Estimates for ideal, clean interfaces

orthorhombic ZrSi (010) deposited on cubic Ni (100)
functional: ML-estimated r²SCAN+rVV10
work of separation W_sep: 4.07 J/m2

hexagonal Sc5Ge3 (10-11) deposited on rhombohedral TlBiTe2 (0001)
functional: ML-estimated r²SCAN+rVV10
remark: this method failed a lab check: work of separation
work of separation W_sep: 1.18 J/m2

tetragonal BaSe3 (001) deposited on orthorhombic MgSiN2 (010)
functional: ML-estimated r²SCAN+rVV10
work of separation W_sep: 0.77 J/m2

cubic V3Si (100) deposited on tetragonal Ba2Nb5O9 (001)
functional: ML-estimated r²SCAN+rVV10
work of separation W_sep: 2.1 J/m2

Pm-3m LaPd3(111) on P63/mmc Ta2GaC(0001)
functional: ML-estimated r²SCAN+rVV10
work of separation W_sep: 3.91 J/m2

cubic RuAl (100) deposited on cubic LaMg2 (100)
functional: ML-estimated r²SCAN+rVV10
work of separation W_sep: 3.8 J/m2

orthorhombic BiTaO4 (010) deposited on orthorhombic FeP2 (001)
functional: ML-estimated r²SCAN+rVV10
work of separation W_sep: 1.75 J/m2

Fm-3m LiBr(100) on R-3m NaHoS2(10-14)
functional: ML-estimated r²SCAN+rVV10
work of separation W_sep: 0.75 J/m2

cubic ScSb (100) deposited on orthorhombic Cu3Al (021)
functional: ML-estimated r²SCAN+rVV10
work of separation W_sep: 1.76 J/m2

cubic TiTc (110) deposited on hexagonal Nb3Te4 (10-10)
functional: ML-estimated r²SCAN+rVV10
work of separation W_sep: 2.12 J/m2

tetragonal Ta2Si (112) deposited on rhombohedral GeSb2Te4 (0001)
functional: ML-estimated r²SCAN+rVV10
remark: this method failed a lab check: work of separation
work of separation W_sep: 2.07 J/m2

hexagonal WC (10-10) deposited on cubic GaSb (100)
functional: ML-estimated r²SCAN+rVV10
remark: this method failed a lab check: work of separation
work of separation W_sep: 1.71 J/m2

tetragonal NbGa3 (101) deposited on trigonal Ag2F (01-11)
functional: ML-estimated r²SCAN+rVV10
work of separation W_sep: 2.05 J/m2

cubic Ag (100) deposited on cubic YB12 (111)
functional: ML-estimated r²SCAN+rVV10
work of separation W_sep: 2.43 J/m2

hexagonal NbAu2 (10-11) deposited on trigonal BiPO4 (10-10)
functional: ML-estimated r²SCAN+rVV10
remark: this method failed a lab check: work of separation
work of separation W_sep: 1.26 J/m2

cubic Nb3Pt (110) deposited on cubic Fe (100)
functional: ML-estimated r²SCAN+rVV10
work of separation W_sep: 4.96 J/m2

tetragonal ThCl4 (001) deposited on tetragonal Sr2TiO4 (001)
functional: ML-estimated r²SCAN+rVV10
work of separation W_sep: 0.85 J/m2

cubic Fe4N (100) deposited on tetragonal PbClF (001)
functional: ML-estimated r²SCAN+rVV10
remark: this method failed a lab check: work of separation
work of separation W_sep: 0.97 J/m2

P63/mmc Ti(0001) on Pm-3m LaSn3(100)
functional: ML-estimated r²SCAN+rVV10
work of separation W_sep: 3.01 J/m2

Ru (0001) bonded to MgCO3 (10−14) (calcite structure)
functional: ML-estimated r²SCAN+rVV10
remark: this method failed a lab check: a work of adhesion's change between two substrates
work of separation W_sep: 0.7 J/m2

monoclinic Y2SiO5 (11-1) deposited on cubic PbTe (111)
functional: ML-estimated r²SCAN+rVV10
work of separation W_sep: 0.66 J/m2

cubic BaMoO3 (110) deposited on cubic Si (110)
functional: ML-estimated r²SCAN+rVV10
remark: this method failed a lab check: work of separation
work of separation W_sep: 2.01 J/m2

trigonal Ti2O (0001) deposited on tetragonal Cu2HgSiTe4 (001)
functional: ML-estimated r²SCAN+rVV10
remark: this method failed a lab check: work of separation
work of separation W_sep: 2.65 J/m2

orthorhombic Cu3Ge (100) deposited on hexagonal Os (10-11)
functional: ML-estimated r²SCAN+rVV10
work of separation W_sep: 4.21 J/m2